# A fitted model's guesses for real and hypothetical materials

Calculations on the In0.375Al0.4375Ga0.1875As–In0.125Ga0.875As0.125Sb0.875 heterointerface (substrate: InP(001)) with ML-HSE06 + SOC (remark: this method failed a lab check) yield a conduction band offset ΔE_c (positive if lower in the first layer) of 0.25 eV.
Calculations on the InGaAs (In fraction 0.0625)–GaAs heterointerface (substrate: GaAs(001)) with ML-HSE06 + SOC (remark: this method failed a lab check) yield a conduction band offset ΔE_c (positive if lower in the first layer) of 0.09 eV.
Calculations on the AlAs0.125P0.75Sb0.125–Al0.875Ga0.125As0.125P0.875 heterointerface (substrate: GaAs(001)) with ML-HSE06 + SOC (remark: this method failed a lab check) yield a conduction band offset ΔE_c (positive if lower in the first layer) of -0.03 eV.
With ML-HSE06 + SOC, we obtain for GaSb/AlAs0.625Sb0.375 on In0.75Ga0.25As(110) (remark: this method failed a lab check) a conduction band offset ΔE_c (positive if lower in the first layer) of 0.09 eV.
Calculations on the SiGe (Ge fraction 0.375)–SiGe (Ge fraction 0.84375) heterointerface (substrate: Si0.75Ge0.25(001)) with ML-HSE06 + SOC (remark: this method failed a lab check) yield a conduction band offset ΔE_c (positive if lower in the first layer) of 0.20 eV.
With ML-HSE06 + SOC, we obtain for the AlGaN (Al fraction 0.75)–In0.0625Al0.1875Ga0.75N heterointerface (substrate: Al0.125Ga0.875N(0001)) (remark: this method failed a lab check) a conduction band offset ΔE_c (positive if lower in the first layer) of -0.90 eV.
Calculations on the AlAs–GaAs0.8125P0.125Sb0.0625 heterointerface (substrate: Ge(110)) with ML-HSE06 + SOC (remark: this method failed a lab check) yield a conduction band offset ΔE_c (positive if lower in the first layer) of -0.04 eV.
Calculations on the ZnSe–AlGaAs (Al fraction 0.3125) heterointerface (substrate: ZnSe(001)) with ML-HSE06 + SOC (remark: this method failed a lab check) yield a conduction band offset ΔE_c (positive if lower in the first layer) of 0.18 eV.